Rough figures, taken from calculations and perturbed at random.

In this work, the ε(+2/+1) − E$_v$ for a defect pair of C substituting for N and a N vacancy defect in sinoite (Si$_2$N$_2$O) (remark: C_N–v_N(+1) can rearrange into a lower defect; C_N–v_N can rearrange into a lower defect) at the approximate DFT-r2SCAN level is about -0.62 eV.
Approximate r2SCAN+rVV10 with HSE06 band edges predicts the electron barrier height for SrP (10$\bar{1}$0) [P$\bar{6}$2m] contacted by Ag (110) [Fm$\bar{3}$m] (remark: this method failed a lab check: a barrier's change between two metals on one substrate) to be 0.7 eV.
As for tellurium occupying the arsenic site at the boundary between the In$_{0.5}$Al$_{0.5}$As layer and the underlying In$_{0.5}$Ga$_{0.5}$As(001) (1.44 × 10¹⁴ atoms per square centimeter), the energy of segregation to the interface from within In$_{0.5}$Al$_{0.5}$As with approximate DFT-HSE06 comes out at -0.2 eV.
Approximate DFT-r2SCAN three-dimensional migration energy for migration of the Mg$_{\mathrm{B}}$–v$_{\mathrm{B}}$ pair in BAs (No. 216, zinc-blende, q=-4) (remark: The guest and the vacancy have formal charges of one sign, so they may repel, and be kept together only by the definition; The r2SCAN search in 216 sites also met a path whose top is at only about 3.3 eV; The program warned of excitonic_instability at the lowest form or on the highest hop, so an electronic state may not be the lowest; At the highest saddle the closed shell isn't the lowest electronic state; In r2SCAN a state with 2 unpaired electrons is lower at the lowest form or the saddle, and no path was calculated in it): 4.15 eV.
The E$_{seg}$ (bulk → site) for silicon contacted by amorphous Ti$_{0.33}$Si$_{0.67}$ (sample 3) with As in place of Si at site 1 of plane 1 (4 neighboring Si atoms), according to approximate HSE06+SOC, is about -0.4 eV.
Next is a defect pair of Al substituting for Zr and Y substituting for Hf in ZrHfO$_4$ (No. 7, ordered alloy), where approximate DFT-r2SCAN puts the binding energy for Al$_{\mathrm{Zr}}$[0] + Y$_{\mathrm{Hf}}$[0] ⇌ (Al$_{\mathrm{Zr}}$–Y$_{\mathrm{Hf}}$)[0] (positive = bound) at about 0.9 eV.
At the approximate DFT-HSE06 level, the binding energy for neutral pair from neutral constituents (positive = bound) for a defect pair of Cl substituting for C and P substituting for Si in 4H-SiC (No. 186) is 2.4 eV.
For Pm (0001) [P6$_3$/mmc] on Si$_3$N$_4$ (10$\bar{1}$0) [P31c] (remark: this method failed a lab check: work of separation), we find the approximate r2SCAN+rVV10 work of separation (WoS) to be about 3.69 J m-2.
Approximate DFT-HSE06 puts the energy of segregation to the interface from within In$_{0.5}$Al$_{0.5}$As for Mn_Al or Mn_In at the In$_{0.5}$Al$_{0.5}$As/InP(001) interface (1.43 × 10¹⁴ atoms per square centimeter) at about 0.08 eV.
The approximate r2SCAN+rVV10 value of the work of separation (WoS) for ZnSe (111)A [F$\bar{4}$3m] on Bi$_2$Se$_3$ (0001) [R$\bar{3}$m] is 0.46 J m-2.
What does approximate DFT-HSE06 give for the E$_{seg}$ (from bulk Si) of F as an interstitial at the interface of Ge on Si(111) (1.95×10¹⁴ per cm²) (remark: another sort of site lies lower)? 0.07 eV.
Result for a defect pair of Cl substituting for O and Y substituting for Zr in m-ZrO$_2$ (remark: the host may rearrange around Cl_O–Y_Zr(+2)), approximate DFT-HSE06 level, metastable E$_c$ − ε(+3/+2): 5.2 eV.
Our approximate r2SCAN+rVV10 with HSE06 band edges estimate of the valence-band edge of the film above that of the substrate for P-4m2 InGaP2(100) [zincblende (110)] on Fd-3m ZnAl2S4(110) is about 1.4 eV.
Note on the a-Hf$_{0.7}$Si$_{0.3}$O$_2$/Ge heterojunction (remark: a learned potential made the glass; this method failed its lab check): hole barrier height with approximate r2SCAN with hybrid band edges is 3.19 eV.
What does approximate DFT-HSE06 give for the ε(+1/−1) − E$_v$ of N on O's site next to a vacancy of O in beta-Ga2O3 (C2/m)? about 3.23 eV.
Estimated single-vacancy formation energy for migration of the Cu$_{\mathrm{Au}}$–v$_{\mathrm{Au}}$ pair in Au (No. 225, fcc) (approximate DFT-r2SCAN): 0.05 eV.
Density functional theory with approximate DFT-HSE06 puts the E$_c$ − ε(−1/−2) for a defect pair of Si substituting for Al and an Al vacancy defect in α-Al$_2$O$_3$ (remark: Si_Al–v_Al can rearrange into a lower defect) at 6.38 eV.
